Machine-learning estimates, not calculations

Crystal, Space group, System, Theory, Result
sapphire (Al2O3), -, F at an interstitial site and substitutional Sr on the Al site side by side, ML-predicted HSE06, pair binding energy (Sr_Al(-1) + F_i(0) → Sr_Al–F_i(-1)) 0.89 eV
wurtzite GaN, -, first-neighbour pair formed by Hf substituting for Ga and Sb on the Ga sublattice, ML-predicted HSE06, complex binding energy for total charge +1 -0.25 eV
monoclinic HfO2, -, substitutional In on the Hf site in the first coordination shell of B occupying one Hf site, ML-HSE06, binding energy of the -2 complex 0.12 eV
4H-SiC, P63mc, Cl on C's site next to F on C's site, estimated HSE06, binding energy (attraction positive) for Cl_C(-1) + F_C(0) → Cl_C–F_C(-1) 1.81 eV
α-Ge, -, pair made of a substitutional Sn impurity and a substitutional vanadium impurity, estimated HSE06, binding energy (isolated defects minus complex) for Sn_Ge (q = 0) + vanadium_Ge (q = -1) ⇌ (Sn_Ge–vanadium_Ge) (q = -1) 0.06 eV
monoclinic ZrO2, -, Ta replacing a Zr atom next to substitutional Zn on the Zr sublattice, estimated HSE06, binding energy of the pair in charge state -2 0.16 eV
alpha-quartz SiO2, P3221, Nb on Si's site next to a vacancy of O, surrogate HSE06, binding energy (positive if they attract) (Fermi level at the valence band's top) -0.73 eV